Approximate values from a learned model for known or invented materials.

SnTe3 (space group R-3c), (11-20) surface
functional: ML-r2SCAN
work function Φ: 4.70 eV

AlTl on amorphous Al2O3
functional: ML-r2SCAN
remark: a learned potential made the glass; this method failed a lab check
effective work function: 3.64 eV

Ta6Ti2V3SnC9 (space group I222), (031) surface
functional: ML-RPBE
RPBE ΔE$_{ads}$(*O): -1.27 eV

tetragonal AlAg$_2$BSe$_4$ (space group #82)
functional: ML-HSE06
predicted energy band gap: 2.41 eV